ML-r2SCAN gives Eu(GeH₃ON)₂(HGeO₂)₃ (C2, No. 5) an effective mass (holes) of 9.4 mₑ. ML-r²SCAN+rVV10 gives monolayer WSi2N4 on TiC(100) an unrelaxed work of separation W_sep of 0.40 J/m^2. ML-r²SCAN+U predicts that CoAlF₅ (C2/m, No. 12) (remark: without LO-TO splitting) has a highest Γ-point phonon frequency of 691 cm-1. ML-r²SCAN+rVV10 predicts that amorphous Al74La19Ba7 oxide (remark: a learned potential made the glass) has a density of 4.07 g/cm^3. ML-HSE06 predicts that TlFe₃(SeO₃)₂F₆ (P3̄m1, No. 164) has an optical permittivity ε_opt of 3.22. ML-r²SCAN+rVV10 predicts that the Al(001)/Ta-terminated ε-Fe2N-structured Ta₂N(101̄1) interface (remark: this method failed a lab check) has a W_sep of 3.95 J/m^2. ML-r2SCAN gives a neutral S vacancy in BaPbS2 (Amm2) (S-rich) a formation energy E_f of 2.75 eV. ML-r2SCAN gives Sm₄BaO₅(001) surface (I4/m, No. 87) an E_surf of 0.67 J/m^2. ML-r2SCAN predicts that Mg(AsF₆)₂ (P1̄, No. 2) (at 300 K) has a lattice thermal conductivity κ_pure of isotopically pure material of 1.82 W/m-K. ML-r2SCAN predicts that NaMg2Sr2SiS4 (P2) has a formation enthalpy of -1.62 eV per atom. ML-r²SCAN+rVV10 predicts that the CuPd(110)/C(111) (diamond type) interface (remark: this method failed a lab check) has a W_sep of 1.79 J/m^2. ML-r2SCAN predicts that a TaSi₂ contact to GaSb(100) has a specific interface energy γi of 1.62 J/m^2.